| Formula | Space group | Method | ε2^inter(2 eV) |
|---|---|---|---|
| Ta13Cr3 | Cmmm | ML-r²SCAN | 18.2 |
| Mg12Fe8Ni2Ag9Pt3 | P-3m1 | ML-r²SCAN | 14.0 |